Machine-learning estimates, not calculations

According to ML-predicted HSE06 hybrid DFT, a W–Na defect pair (W_Hf–Na_Hf) in HfZrO4 (HZO) [Pc, no. 7] (an ordered alloy) (remark: shallow levels aren't counted) has a transition level above valence band (+2/+1) of 0.7 eV.
According to estimated HSE06 hybrid DFT, As on Ga's site next to Se on O's site in β-Ga2O3 [C2/m] (remark: shallow levels aren't counted) has a transition level above valence band (+6/+4) of 0.2 eV.
According to ML-estimated HSE06 hybrid DFT, Nb on B's site next to interstitial Cr in BN [F-43m] (remark: shallow levels aren't counted) has a transition level above valence band (+2/+1) of 2.8 eV.
At the estimated HSE06 hybrid DFT level, an As–Ag defect pair (As_P–Ag_In) in zinc blende indium phosphide (remark: shallow levels aren't counted) shows a transition level above valence band (-1/-2) of 0.69 eV.